O4PoSr2 (I4/mmm), yttrium-on-polonium substitution; an ML model of the study of a defect (r²SCAN, against HSE06's band edges, with one trapped carrier's self-interaction removed) (remark: further charges may be stable); E_form (mid-gap Fermi level, growth conditions favoring the defect): -0.02 eV
Si1−xGex (x = 0.15625)/In0.125Al0.875As0.9375P0.0625 heterojunction, coherently strained to (001)-oriented GaAs; ML-HSE06 with spin–orbit coupling (remark: this method failed a lab check); valence-band offset (Si0.84375Ge0.15625 minus In0.125Al0.875As0.9375P0.0625): 0.45 eV
amorphous strontium silicon aluminum oxide (Si/(Sr+Si+Al) = 0.35, Al/(Sr+Si+Al) = 0.15); ML-r²SCAN+rVV10 (remark: a learned potential made the glass); gravimetric density: 3.67 g/cm³
Rh2Se (110) surface (P42/mnm); ML-DFT (r2SCAN); workfunction: 4.83 eV